Neural-network predictions for known or invented materials (not simulated directly)

AgLaOS (001)/SrSnO3 (010) heterojunction / ML-r2SCAN+rVV10 with HSE06 band edges / valence offset (film less substrate): 1.2 eV
PaOBr3 (001)/Ta3N5 (001) heterojunction / ML-r2SCAN+rVV10 with HSE06 band edges / valence offset (film less substrate): -2.1 eV
Cu2GeS3 (010)/WO3 (001) heterojunction / ML-r2SCAN+rVV10 with HSE06 band edges / valence offset (film less substrate): 1.8 eV
OsP2 (101)/Bi2GeO5 (100) heterojunction / ML-r2SCAN+rVV10 with HSE06 band edges / valence offset (film less substrate): 2.2 eV
Pm-3m KZnF3(100) on Fm-3m SrF2(110) / ML-r2SCAN+rVV10 with HSE06 band edges / valence offset (film less substrate): 1.4 eV
ThO2 (111)/rhombohedral Al2O3 (01-12) heterojunction / ML-r2SCAN+rVV10 with HSE06 band edges / valence offset (film less substrate): 0.3 eV
Sr2TiO4 (001)/B4C (010) heterojunction / ML-r2SCAN+rVV10 with HSE06 band edges / valence offset (film less substrate): -2.2 eV
ScAlN2 (010) [wurtzite (10-10)]/TiO2 (100) [P42/mnm] heterojunction / ML-r2SCAN+rVV10 with HSE06 band edges / valence offset (film less substrate): 1.5 eV
KTaO3 (110)/Ge (100) heterojunction / ML-r2SCAN+rVV10 with HSE06 band edges / valence offset (film less substrate): -3.8 eV
R-3c GaF3(10-14) on F-43m InSb(110) / ML-r2SCAN+rVV10 with HSE06 band edges / valence offset (film less substrate): -6.3 eV
R-3m KLuS2(0001) on Pa-3 MgSe2(100) / ML-r2SCAN+rVV10 with HSE06 band edges / valence offset (film less substrate): 1.8 eV
Al5C3N (0001)/ZrS3 (001) heterojunction / ML-r2SCAN+rVV10 with HSE06 band edges / valence offset (film less substrate): 1.3 eV
InSe (0001) [P63/mmc]/SiSe2 (010) heterojunction / ML-r2SCAN+rVV10 with HSE06 band edges / valence offset (film less substrate): 0.7 eV
CsCl (110)/Bi2Se3O10 (100) heterojunction / ML-r2SCAN+rVV10 with HSE06 band edges / valence offset (film less substrate): 0.9 eV
BaZrO3 (100)/CaPtO3 (110) heterojunction / ML-r2SCAN+rVV10 with HSE06 band edges / valence offset (film less substrate): -0.9 eV
Pa-3 PtP2(100) on R3m MoS2(0001) / ML-r2SCAN+rVV10 with HSE06 band edges / valence offset (film less substrate): -0.3 eV
hexagonal ZnS (10-10) [4H polytype]/Ge2Sb2Te5 (0001) heterojunction / ML-r2SCAN+rVV10 with HSE06 band edges / valence offset (film less substrate): -1.4 eV
OsP2 (101)/PdF4 (100) heterojunction / ML-r2SCAN+rVV10 with HSE06 band edges / valence offset (film less substrate): 1.4 eV
Fm-3m LaP(100) on Pnma Ca2Si(001) / ML-r2SCAN+rVV10 with HSE06 band edges / valence offset (film less substrate): -0.5 eV
P-3m1 Ge2As2Te5(0001) on F-43m SiC(110) / ML-r2SCAN+rVV10 with HSE06 band edges / valence offset (film less substrate): 1.3 eV
F-43m AlSb(110) on Fm-3m RbH(110), fit 3 / ML-r2SCAN+rVV10 with HSE06 band edges / valence offset (film less substrate): 2.4 eV
P3121 GaAsO4(0001) on F-43m InSb(110) / ML-r2SCAN+rVV10 with HSE06 band edges / valence offset (film less substrate): -4.0 eV
TlInSe2 (110)/CaGe6N8 (100) [Imm2] heterojunction / ML-r2SCAN+rVV10 with HSE06 band edges / valence offset (film less substrate): 1.3 eV
P42/nmc TiO2(100) on Fm-3m Rb2SnCl6(110) / ML-r2SCAN+rVV10 with HSE06 band edges / valence offset (film less substrate): 0.8 eV
rhombohedral Al2O3 (0001)/Ca3SnO (100) heterojunction / ML-r2SCAN+rVV10 with HSE06 band edges / valence offset (film less substrate): -6.0 eV
Fm-3m CaS(100) on Fm-3m NaBr(100) / ML-r2SCAN+rVV10 with HSE06 band edges / valence offset (film less substrate): 1.5 eV
4H SiC (11-20)/Bi2GeO5 (100) heterojunction / ML-r2SCAN+rVV10 with HSE06 band edges / valence offset (film less substrate): 1.5 eV
Ba3P2O8 (0001)/C-type Pr2O3 (100) heterojunction / ML-r2SCAN+rVV10 with HSE06 band edges (remark: 4f levels left out) / valence offset (film less substrate): -0.6 eV
Fm-3m CaSe(100) on R-3m Cs2O(10-14), fit 3 / ML-r2SCAN+rVV10 with HSE06 band edges / valence offset (film less substrate): 0.1 eV
K3OI (110)/GeS (001) heterojunction / ML-r2SCAN+rVV10 with HSE06 band edges / valence offset (film less substrate): 0.9 eV
SeO2 (100)/monoclinic BiVO4 (110) heterojunction / ML-r2SCAN+rVV10 with HSE06 band edges / valence offset (film less substrate): -2.6 eV
Sc4C3 (110)/Li2CN2 (100) heterojunction / ML-r2SCAN+rVV10 with HSE06 band edges / valence offset (film less substrate): 3.4 eV